Estimates for ideal, clean interfaces

Task: estimate the ML-estimated r2SCAN+rVV10 result for a film of Ni$_{3}$Sn$_{4}$ (100) [C2/m] on Si (110) [Fd$\bar{3}$m] (remark: this method failed a lab check: work of separation).
Answer: work of separation 2.99 J/m^2

Q: What does ML-estimated r2SCAN+rVV10 give for a film of CsPbBr$_{3}$ (100) [Pm$\bar{3}$m] on BiInO$_{3}$ (110) [Pna2$_{1}$]?
A: The work of separation is 0.55 J/m^2.

Q: What does ML-estimated r2SCAN+rVV10 give for a film of Co$_{2}$B (101) [I4/mcm] on WS$_{2}$ (0001) [P6$_{3}$/mmc] (remark: this method failed a lab check: work of separation)?
A: The work of separation is 0.81 J/m^2.

Task: estimate the ML-estimated r2SCAN+rVV10 result for a film of Pd$_{2}$B (110) [Pnnm] on PtTe$_{2}$ (0001) [P$\bar{3}$m1].
Answer: work of separation 1.29 J/m^2

Task: estimate the ML-estimated r2SCAN+rVV10 result for Pm-3m FeCo(110) on Fd-3m Ge(100) (remark: this method failed a lab check: work of separation).
Answer: work of separation 2.8 J/m^2

Task: estimate the ML-estimated r2SCAN+rVV10 result for Tl (0001)/MgO (001) (rock salt structure) (remark: this method failed a lab check: a work of adhesion's change between two substrates).
Answer: work of separation 0.41 J/m^2

Q: What does ML-estimated r2SCAN+rVV10 give for a film of Ti$_{3}$InN (100) [Pm$\bar{3}$m] on InSe (0001) [P$\bar{6}$m2] (remark: this method failed a lab check: work of separation)?
A: The work of separation is 1.69 J/m^2.

Q: What does ML-estimated r2SCAN+rVV10 give for a film of Ti$_{3}$Al (10$\bar{1}$0) [P6$_{3}$/mmc] on HoMg (100) [Pm$\bar{3}$m]?
A: The work of separation is 2.68 J/m^2.

Q: What does ML-estimated r2SCAN+rVV10 give for a film of HfSi (110) [Pnma] on KCl (110) [Fm$\bar{3}$m] (remark: this method failed a lab check: work of separation)?
A: The work of separation is 0.56 J/m^2.

Q: What does ML-estimated r2SCAN+rVV10 give for a film of Sr (0001) [P6$_{3}$/mmc] on Ac$_{2}$O$_{3}$ (01$\bar{1}$1) [P$\bar{3}$m1] (remark: this method failed a lab check: work of separation)?
A: The work of separation is 0.77 J/m^2.

Q: What does ML-estimated r2SCAN+rVV10 give for Ba (110)/Ti-ended Ti$_{2}$SnC (0001) (211 MAX structure) (remark: this method has passed no lab check, and failed one on pairs that react)?
A: The work of separation is 1.75 J/m^2.

Q: What does ML-estimated r2SCAN+rVV10 give for P6/mmm ThIr5(0001) on Pnma MoO3(100) (remark: this method failed a lab check: work of separation)?
A: The work of separation is 1.68 J/m^2.

Task: estimate the ML-estimated r2SCAN+rVV10 result for Zn (0001)/VB (101) (CrB structure) (remark: this method has passed no lab check, and failed one on pairs that react).
Answer: work of separation 2.81 J/m^2

Task: estimate the ML-estimated r2SCAN+rVV10 result for a film of Mo (110) [Im$\bar{3}$m] on Sc$_{2}$Se$_{3}$ (001) [Fddd] (remark: this method failed a lab check: work of separation).
Answer: work of separation 1.84 J/m^2

Q: What does ML-estimated r2SCAN+rVV10 give for a film of Tl (0001) [P6$_{3}$/mmc] on Rh (100) [Fm$\bar{3}$m]?
A: The work of separation is 2.83 J/m^2.

Task: estimate the ML-estimated r2SCAN+rVV10 result for a film of Au (100) [Fm$\bar{3}$m] on ZrRh$_{3}$ (111) [Pm$\bar{3}$m].
Answer: work of separation 3.4 J/m^2

Task: estimate the ML-estimated r2SCAN+rVV10 result for a film of SrPd$_{2}$ (100) [Fd$\bar{3}$m] on SrTl (100) [Pm$\bar{3}$m].
Answer: work of separation 2.13 J/m^2

Task: estimate the ML-estimated r2SCAN+rVV10 result for a film of TiB$_{2}$ (0001) [P6/mmm] on ZrO$_{2}$ (111) [Fm$\bar{3}$m] (remark: this method failed a lab check: work of separation).
Answer: work of separation 2.71 J/m^2

Q: What does ML-estimated r2SCAN+rVV10 give for a film of SbI$_{3}$ (0001) [R$\bar{3}$] on RbLuSe$_{2}$ (0001) [R$\bar{3}$m]?
A: The work of separation is 0.31 J/m^2.

Q: What does ML-estimated r2SCAN+rVV10 give for R-3m NaLuS2(10-14) on P4mm PbTiO3(100)?
A: The work of separation is 1.62 J/m^2.

Task: estimate the ML-estimated r2SCAN+rVV10 result for a film of YGa$_{2}$ (11$\bar{2}$0) [P6/mmm] on SrPd$_{5}$ (10$\bar{1}$0) [P6/mmm].
Answer: work of separation 3.91 J/m^2

Q: What does ML-estimated r2SCAN+rVV10 give for a film of TiC (100) [Fm$\bar{3}$m] on Tm$_{2}$O$_{2}$S (0001) [P$\bar{3}$m1] (remark: this method failed a lab check: work of separation)?
A: The work of separation is 1.38 J/m^2.

Q: What does ML-estimated r2SCAN+rVV10 give for P63/mmc Cr2AlC(0001) on P63/mmc Na3As(0001) (remark: this method failed a lab check: work of separation)?
A: The work of separation is 0.85 J/m^2.

Task: estimate the ML-estimated r2SCAN+rVV10 result for Ni(111) on NbO(110) (niobium monoxide structure) (remark: this method has passed no lab check, and failed one on pairs that react).
Answer: work of separation 3.33 J/m^2

Q: What does ML-estimated r2SCAN+rVV10 give for a film of LaBi (100) [Fm$\bar{3}$m] on Mo$_{2}$GaC (10$\bar{1}$2) [P6$_{3}$/mmc]?
A: The work of separation is 1.86 J/m^2.

Q: What does ML-estimated r2SCAN+rVV10 give for P6_3/mcm Zr5Al3C(10-10) deposited on Fm-3m Cs2PtCl6(110) (remark: this method failed a lab check: work of separation)?
A: The work of separation is 1.71 J/m^2.

Task: estimate the ML-estimated r2SCAN+rVV10 result for a film of WN (0001) [P$\bar{6}$m2] on BaAg$_{2}$ (112) [Imma].
Answer: work of separation 2.75 J/m^2

Task: estimate the ML-estimated r2SCAN+rVV10 result for a film of PtS (100) [P4$_{2}$/mmc] on YVO$_{4}$ (100) [I4$_{1}$/amd].
Answer: work of separation 0.57 J/m^2

Q: What does ML-estimated r2SCAN+rVV10 give for Pnnm RuP2(010) on P4bm Ba2TiSi2O8(100)?
A: The work of separation is 1.01 J/m^2.

Task: estimate the ML-estimated r2SCAN+rVV10 result for Sc (0001)/Li$_{2}$O (111) (antifluorite structure) (remark: this method failed a lab check: a work of adhesion's change between two substrates).
Answer: work of separation 0.82 J/m^2

Task: estimate the ML-estimated r2SCAN+rVV10 result for a film of Cu (110) [Fm$\bar{3}$m] on BaZrO$_{3}$ (100) [Pm$\bar{3}$m] (remark: this method failed a lab check: work of separation).
Answer: work of separation 1.33 J/m^2

Task: estimate the ML-estimated r2SCAN+rVV10 result for Pm-3m NbRh3(100) on Pnnm CrB4(100).
Answer: work of separation 6 J/m^2